Q: What does ML-HSE06 hybrid DFT give for a S-site vacancy (VS) in K2S3 [Cmc2_1] (remark: further charges may be stable)?
A: The transition level ε(1+/0) measured from the VBM is 0.24 eV.

Task: estimate the ML-HSE06 hybrid DFT result for C at the O position (CO) in BeO [P6_3mc] (remark: further charges may be stable).
Answer: transition level ε(1+/0) measured from the VBM 2.90 eV

Q: What does ML-DD-RSH-CAM give for a N-site vacancy (VN) in In2C3N6 [R-3c] (remark: further charges may be stable)?
A: The transition level ε(1+/0) measured from the VBM is 4.04 eV.

Q: What does ML-HSE06 hybrid DFT give for Mo at the Rh position (MoRh) in RhLiK2Cl6 [P-3m1] (remark: further charges may be stable)?
A: The transition level ε(1+/0) measured from the VBM is 1.46 eV.

Task: estimate the ML-r²SCAN with HSE06 band edges result for I at the Te position (ITe) in RhGeTe [Pbca] (remark: further charges may be stable).
Answer: transition level ε(1+/0) measured from the VBM 0.63 eV

Task: estimate the ML-r²SCAN with HSE06 band edges result for F at the O position (FO) in ordered Ba0.8Ca0.2O [I4/m] (remark: further charges may be stable).
Answer: transition level ε(1+/0) measured from the VBM 3.47 eV

Task: estimate the ML-r²SCAN with HSE06 band edges result for P at the Si position (PSi) in HgCu2SiSe4 [Pmn2_1] (remark: further charges may be stable).
Answer: transition level ε(1+/0) measured from the VBM 1.02 eV

Q: What does ML-HSE06 hybrid DFT give for Li at an interstitial site (Li_{i}) in V2O5 [Cc] (remark: further charges may be stable)?
A: The transition level ε(1+/0) measured from the VBM is 2.58 eV.